monolayer BiOCl contacted by 1T-TaS₂ | ML-r²SCAN+rVV10 with HSE06 band edges (remark: this method failed a lab check) | barrier height ΦBn: 0.62 eV
monolayer Bi2Se3 on NiSi2(110) | ML-r²SCAN+rVV10 with HSE06 band edges (remark: this method failed a lab check) | barrier height ΦBn: -0.69 eV
monolayer ZrS₂ contacted by Re(101̄0) | ML-r²SCAN+rVV10 with HSE06 band edges (remark: this method failed a lab check) | barrier height ΦBn: 0.69 eV
monolayer WS₂ contacted by ZrSiSe | ML-r²SCAN+rVV10 with HSE06 band edges (remark: this method failed a lab check) | barrier height ΦBn: 1.16 eV
monolayer SnS₂ contacted by Ag(111) | ML-r²SCAN+rVV10 with HSE06 band edges (remark: this method failed a lab check) | barrier height ΦBn: 0.14 eV
monolayer PtS₂ contacted by NiSi₂(110) | ML-r²SCAN+rVV10 with HSE06 band edges (remark: this method failed a lab check) | barrier height ΦBn: 0.90 eV
monolayer WSe₂ contacted by Ni(110) | ML-r²SCAN+rVV10 with HSE06 band edges (remark: this method failed a lab check) | barrier height ΦBn: 0.79 eV
monolayer MoS₂ contacted by VSe₂ | ML-r²SCAN+rVV10 with HSE06 band edges (remark: this method failed a lab check) | barrier height ΦBn: 0.99 eV
monolayer α-In₂Se₃ (tetrahedral In down) contacted by Co(0001) | ML-r²SCAN+rVV10 with HSE06 band edges (remark: this method failed a lab check) | barrier height ΦBn: 0.14 eV
monolayer SnSe₂ contacted by PtTe₂ | ML-r²SCAN+rVV10 with HSE06 band edges (remark: this method failed a lab check) | barrier height ΦBn: 0.15 eV
monolayer BiOI on Pt(111) | ML-r²SCAN+rVV10 with HSE06 band edges (remark: this method failed a lab check) | barrier height ΦBn: -0.13 eV
monolayer GeSe on NbN(100) | ML-r²SCAN+rVV10 with HSE06 band edges (remark: this method failed a lab check) | barrier height ΦBn: 0.46 eV
monolayer BiOI contacted by Ga(010) | ML-r²SCAN+rVV10 with HSE06 band edges (remark: this method failed a lab check) | barrier height ΦBn: -0.36 eV
monolayer antimonene contacted by TaN(100) | ML-r²SCAN+rVV10 with HSE06 band edges (remark: this method failed a lab check) | barrier height ΦBn: 0.77 eV
monolayer HfSe₂ contacted by RuO₂(110) | ML-r²SCAN+rVV10 with HSE06 band edges (remark: this method failed a lab check) | barrier height ΦBn: 0.70 eV
monolayer MoSe₂ contacted by Zn(0001) | ML-r²SCAN+rVV10 with HSE06 band edges (remark: this method failed a lab check) | barrier height ΦBn: 0.57 eV